Estimates for ideal, clean interfaces

estimated r2SCAN+rVV10 run on silver(100) [Fm-3m]/chromium antimonide (0001) [P6_3/mmc] interface finished: work of separation = 1.8 J/m2
estimated r2SCAN+rVV10 run on zinc germanium nitride (010) [Pna2_1]/molybdenum trioxide (100) [Pnma] interface finished: work of separation = 0.8 J/m2
estimated r2SCAN+rVV10 run on P6/mmm YCo5(11-21) on P4/mmm NbRu(101) finished: work of separation = 4.4 J/m2
estimated r2SCAN+rVV10 run on Fm-3m ZrC(100) on Pm-3m VIr3(100) finished: work of separation = 3.9 J/m2
estimated r2SCAN+rVV10 run on Pm-3m NdCd(110) on I-43d Cu15Si4(110) finished: work of separation = 2.6 J/m2
estimated r2SCAN+rVV10 run on Fm-3m MgO(100) on Ibam SiSe2(110) finished: work of separation = 0.2 J/m2
estimated r2SCAN+rVV10 run on tungsten carbide (10-10) [P-6m2]/Cu2ZnGeTe4(001) [I-4] interface (remark: this method failed a lab check: work of separation) finished: work of separation = 1.2 J/m2
estimated r2SCAN+rVV10 run on cobalt monosilicide (110) [P2_13]/zinc telluride (110) [F-43m] interface (remark: this method failed a lab check: work of separation) finished: work of separation = 1 J/m2
estimated r2SCAN+rVV10 run on Ti5Al2C3(0001) [R-3m]/magnesium(10-11) [P6_3/mmc] interface finished: work of separation = 2.6 J/m2
estimated r2SCAN+rVV10 run on CZTS(001) [I-4]/neodymium nitride (100) [Fm-3m] interface finished: work of separation = 1.5 J/m2
estimated r2SCAN+rVV10 run on TiRe(111) [Pm-3m]/strontium titanate (110) [Pm-3m] interface (remark: this method failed a lab check: work of separation) finished: work of separation = 2.1 J/m2
estimated r2SCAN+rVV10 run on P63/mmc La(0001) on Pm-3m Ca3SnO(110) (remark: this method failed a lab check: work of separation) finished: work of separation = 1.1 J/m2
estimated r2SCAN+rVV10 run on gallium nitride (11-20) [P6_3mc]/potassium chloride (110) [Fm-3m] interface finished: work of separation = 0.5 J/m2
estimated r2SCAN+rVV10 run on Pm-3m FeCo(110) on P63/mcm Y5Si3(0001) finished: work of separation = 3.2 J/m2
estimated r2SCAN+rVV10 run on Zr2Ni(110) [I4/mcm]/boron nitride (0001) [P6_3/mmc] interface (remark: this method failed a lab check: work of separation) finished: work of separation = 0.7 J/m2
estimated r2SCAN+rVV10 run on niobium diboride (11-20) [P6/mmm]/Ti2GaC(0001) [P6_3/mmc] interface finished: work of separation = 4.6 J/m2
estimated r2SCAN+rVV10 run on Ti3Se4(10-10) [P6_3/m]/iridium(111) [Fm-3m] interface finished: work of separation = 2.5 J/m2
estimated r2SCAN+rVV10 run on aluminum diboride (0001) [P6/mmm]/YGe(010) [Cmcm] interface finished: work of separation = 2.7 J/m2
estimated r2SCAN+rVV10 run on lanthanum(0001) [P6_3/mmc]/zirconia(111) [Fm-3m] interface (remark: this method failed a lab check: work of separation) finished: work of separation = 1.6 J/m2
estimated r2SCAN+rVV10 run on palladium monosilicide (101) [Pnma]/lanthanum oxysulfide (0001) [P-3m1] interface (remark: this method failed a lab check: work of separation) finished: work of separation = 1.1 J/m2
estimated r2SCAN+rVV10 run on thulium(10-11) [P6_3/mmc]/CaZn2As2(0001) [P-3m1] interface (remark: this method failed a lab check: work of separation) finished: work of separation = 2.2 J/m2
estimated r2SCAN+rVV10 run on iridium(001) in contact with B-terminated titanium diboride (0001) (remark: this method has passed no lab check, and failed one on pairs that react) finished: work of separation = 5.5 J/m2
estimated r2SCAN+rVV10 run on ZrRh3(111) [Pm-3m]/ScNi2(111) [Fd-3m] interface finished: work of separation = 4.5 J/m2
estimated r2SCAN+rVV10 run on magnesium(10-11) [P6_3/mmc]/YGe3(001) [Cmcm] interface finished: work of separation = 1.6 J/m2